Si0.48La0.28Al0.16Sr0.08O1.7 glass by ML-r2SCAN (remark: a learned potential made the glass) → estimated band gap including tail states 4.5 eV
silicon scandium oxynitride glass (Sc/(Si+Sc) = 0.07, N/(N+O) = 0.09) by ML-HSE06 (remark: a learned potential made the glass) → estimated band gap including tail states 5.1 eV
silicon scandium lanthanum oxynitride glass (Sc/(Si+Sc+La) = 0.22, La/(Si+Sc+La) = 0.1, N/(N+O) = 0.27) by ML-HSE06 (remark: a learned potential made the glass) → estimated band gap including tail states 4.4 eV
Ge0.3Sb0.17Te0.02Se0.51 glass by ML-r2SCAN+D3 (remark: a learned potential made the glass) → estimated electronic gap not counting tail states 1.4 eV
Si0.51Ta0.36Y0.13O2.115 glass by ML-r2SCAN (remark: a learned potential made the glass) → estimated band gap including tail states 4.0 eV
Al0.64Ta0.28Y0.08O1.78 glass by ML-HSE06 (remark: a learned potential made the glass) → estimated band gap including tail states 5.1 eV
Ge0.07P0.53Te0.16Se0.24 glass by ML-r2SCAN+D3 (remark: a learned potential made the glass) → estimated electronic gap not counting tail states 1.3 eV
Ge0.08Se0.84S0.08 glass by ML-HSE06 (remark: a learned potential made the glass) → estimated electronic gap not counting tail states 2.3 eV
Si0.53Mg0.33Ta0.1La0.04O1.7 glass by ML-HSE06 (remark: a learned potential made the glass) → estimated band gap including tail states 5.4 eV
Ga0.15As0.14Te0.71 glass by ML-HSE06 (remark: a learned potential made the glass) → estimated electronic gap not counting tail states 1.3 eV
Ge0.03Sb0.07S0.9 glass by ML-r2SCAN+D3 (remark: a learned potential made the glass) → estimated electronic gap not counting tail states 2.1 eV
Ge–S glass (25 at.% Ge and 75 at.% S) by ML-r2SCAN+D3 (remark: a learned potential made the glass) → estimated electronic gap not counting tail states 2.4 eV